Surrogate-model predictions

YbSi2(10-11) [P6/mmm]/Hf(10-11) [P63/mmc] stack by ML-r²SCAN+rVV10 -> work per unit area to separate the interface into two free surfaces 2.91 J/m^2
Hf2Si(101) [I4/mcm]/Ti6Ge5(010) [Ibam] stack by ML-r²SCAN+rVV10 -> work per unit area to separate the interface into two free surfaces 2.86 J/m^2
OsP2(010) [Pnnm]/Si2CN4(100) [Aea2] stack by ML-r²SCAN+rVV10 -> work per unit area to separate the interface into two free surfaces 1.22 J/m^2
Fe(110) [Im-3m]/Ni2Si(100) [Pnma] stack by ML-r²SCAN+rVV10 -> work per unit area to separate the interface into two free surfaces 4.31 J/m^2
HfSiS(001) [P4/nmm]/Ca3SnO(110) [Pm-3m] stack by ML-r²SCAN+rVV10 (remark: this method failed a lab check: work of separation) -> work per unit area to separate the interface into two free surfaces 0.74 J/m^2
AcH2(110) [Fm-3m]/PbF2(110) [Fm-3m] stack by ML-r²SCAN+rVV10 (remark: this method failed a lab check: work of separation) -> work per unit area to separate the interface into two free surfaces 1.54 J/m^2
ThTe(110) [Pm-3m]/Mg2Si(110) [Fm-3m] stack by ML-r²SCAN+rVV10 (remark: this method failed a lab check: work of separation) -> work per unit area to separate the interface into two free surfaces 1.13 J/m^2
NiAs(10-11) [P63/mmc]/BaSb2O6(11-20) [P-31m] stack by ML-r²SCAN+rVV10 (remark: this method failed a lab check: work of separation) -> work per unit area to separate the interface into two free surfaces 1.16 J/m^2
Cmmm Ta5B6(010) on Pmn21 AgCu2PS4(110) by ML-r²SCAN+rVV10 (remark: this method failed a lab check: work of separation) -> work per unit area to separate the interface into two free surfaces 1.49 J/m^2
Fm-3m ThN(100) on P4/mbm Ta3B2(100) by ML-r²SCAN+rVV10 -> work per unit area to separate the interface into two free surfaces 2.37 J/m^2
Bi4Si3O12(100) [I-43d]/KCl(100) [Fm-3m] stack by ML-r²SCAN+rVV10 -> work per unit area to separate the interface into two free surfaces 0.35 J/m^2
P63/mmc Ti2InN(0001) on P63/mcm Hf5Al3N(0001) by ML-r²SCAN+rVV10 -> work per unit area to separate the interface into two free surfaces 4.35 J/m^2
Fm-3m Al(100) on P63/mmc Os(10-11) by ML-r²SCAN+rVV10 -> work per unit area to separate the interface into two free surfaces 5.06 J/m^2
P63/mmc Tc(0001) on R-3c LaCuO3(01-12) by ML-r²SCAN+rVV10 -> work per unit area to separate the interface into two free surfaces 4.82 J/m^2
P63/mmc Ti3AlC2(0001) on Pm-3m Fe4N(110) by ML-r²SCAN+rVV10 -> work per unit area to separate the interface into two free surfaces 4.38 J/m^2
TiH2(112) [I4/mmm]/K2S(111) [Fm-3m] stack by ML-r²SCAN+rVV10 (remark: this method failed a lab check: work of separation) -> work per unit area to separate the interface into two free surfaces 0.65 J/m^2
BaSnO3(100) [Pm-3m]/IrAs3(110) [Im-3] stack by ML-r²SCAN+rVV10 -> work per unit area to separate the interface into two free surfaces 1.28 J/m^2
Co2FeAl(111) [Fm-3m]/NbAs(103) [I41md] stack by ML-r²SCAN+rVV10 -> work per unit area to separate the interface into two free surfaces 3.24 J/m^2
BeS(110) [F-43m]/HfZrO4(001) [P21] [ferroelectric hafnia (100)] stack by ML-r²SCAN+rVV10 -> work per unit area to separate the interface into two free surfaces 0.9 J/m^2
P63/mmc Er(10-10) on Ia-3 Dy2O3(110) by ML-r²SCAN+rVV10 (remark: this method failed a lab check: work of separation) -> work per unit area to separate the interface into two free surfaces 2.41 J/m^2
Pd(111) [Fm-3m]/Ac(110) [Fm-3m] stack by ML-r²SCAN+rVV10 -> work per unit area to separate the interface into two free surfaces 3.85 J/m^2
Au(001) coating on S-terminated Ti2SC(0001) by ML-r²SCAN+rVV10 (remark: this method has passed no lab check, and failed one on pairs that react) -> reversible work per unit area to separate the interface into two free surfaces 1.33 J/m^2
F-43m InAs(100) on P-43n Ag3PO4(100) by ML-r²SCAN+rVV10 -> work per unit area to separate the interface into two free surfaces 1.32 J/m^2
Pd3Te2(110) [Cmcm]/RuAl(110) [Pm-3m] stack by ML-r²SCAN+rVV10 -> work per unit area to separate the interface into two free surfaces 3 J/m^2
Pd7Se4(010) [P21212]/GeAsSe(001) [Pnna] stack by ML-r²SCAN+rVV10 (remark: this method failed a lab check: work of separation) -> work per unit area to separate the interface into two free surfaces 0.89 J/m^2
Ir(110) [Fm-3m]/GeTe(100) [Fm-3m] stack by ML-r²SCAN+rVV10 (remark: this method failed a lab check: work of separation) -> work per unit area to separate the interface into two free surfaces 2.97 J/m^2
CaTi2O4(001) [Cmcm]/YAg(110) [Pm-3m] stack by ML-r²SCAN+rVV10 -> work per unit area to separate the interface into two free surfaces 1.87 J/m^2
MgH2(110) [P42/mnm]/NaInSe2(01-12) [R-3m] stack by ML-r²SCAN+rVV10 -> work per unit area to separate the interface into two free surfaces 0.38 J/m^2
Sn(110) [I41/amd]/CuRhO2(10-14) [R-3m] stack by ML-r²SCAN+rVV10 (remark: this method failed a lab check: work of separation) -> work per unit area to separate the interface into two free surfaces 2.18 J/m^2
Ir(001) on NbB(111) (CrB structure) by ML-r²SCAN+rVV10 (remark: this method has passed no lab check, and failed one on pairs that react) -> reversible work per unit area to separate the interface into two free surfaces 6.12 J/m^2
Pt3Si(11-1) [C2/m]/CeO2(111) [Fm-3m] stack by ML-r²SCAN+rVV10 (remark: this method failed a lab check: work of separation) -> work per unit area to separate the interface into two free surfaces 1.62 J/m^2
P-3m1 SiTe2(0001) on Pm-3n Nb3Pt(111) by ML-r²SCAN+rVV10 -> work per unit area to separate the interface into two free surfaces 3.26 J/m^2